These calculated values have been blurred a little, so none is exact.

If approximate HSE06 is used for the (V_P–H_i) defect complex in zincblende gallium phosphide (remark: v_P–H_i can rearrange into a lower defect), the resulting metastable transition level below conduction band (+2/+1) is about 1.3 eV.
[approximate r2SCAN] The transition level above valence band (+1/0) for Ti_Hf in polar orthorhombic hafnium oxide (Pca2_1) is about 0.1 eV.
The segregation energy at the deepest site obtained with approximate r2SCAN for titanium containing dissolved strontium at 850 kelvin is about -0.61 eV.
Going by approximate r2SCAN, the shift of the band offsets (AlN less GaN) for Sc_Al or Sc_Ga at the AlN/GaN(0001) interface (impurity sheet density 0.71×10¹⁴ cm⁻²) should be 0.00 eV.
For the hole barrier from the first layer into the second of the interface of HgZnS (Hg content 31.25%) with ZnSSe (Se content 87.5%), (001) orientation, at the in-plane lattice constant of GaAs, approximate HSE06+SOC yields -0.1 eV.
The predicted hole barrier from the first layer into the second for Si0.78125Ge0.21875/Si0.25Ge0.75 on Si0.5Ge0.5(001), using approximate HSE06+SOC, is -0.44 eV.
Estimated migration barrier (in all three dimensions) for diffusion of In-site Ca via In vacancies in indium phosphide (F-43m, zinc-blende, q = -4) (remark: The guest and the vacancy have formal charges of one sign, so they may repel, and be kept together only by the definition) (approximate HSE06): 2.06 eV.
The valence offset (film less substrate) for Si2N2O(010) [Cmc2_1] deposited on MoSe2(0001) [P6_3/mmc], according to approximate r²SCAN+rVV10 with HSE06 band edges, is -2.29 eV.
The short answer is that the approximate r2SCAN binding energy (positive if they attract) (As_Ge(+1) + In_Ge(-1) → As_Ge–In_Ge(0)) for the (As_Ge–In_Ge) defect complex in α-germanium is 0.4 eV.
For the conduction offset (film less substrate) for K2S3(110) [Cmc2_1] deposited on Au2O3(100) [Fdd2], the approximate r²SCAN+rVV10 with HSE06 band edges value is about 0.2 eV.
Our approximate r2SCAN estimate of the transition level above valence band (+2/-1) for the (Li_Ga–P_N) defect complex in hexagonal gallium nitride (remark: Li_Ga–P_N(+2) can rearrange into a lower defect; Li_Ga–P_N can rearrange into a lower defect) is about 1.0 eV.
Within approximate r²SCAN+rVV10 with HSE06 band edges, the conduction offset (film less substrate) for RbTbSe2(10-14) [R-3m] deposited on NbRuSb(110) [F-43m] (remark: 4f levels left out) comes to about 0.44 eV.
For N on O's site next to a vacancy of O in rutile GeO2 (P42/mnm), we find the approximate HSE06 metastable transition level above valence band (0/-1) to be 2.84 eV.
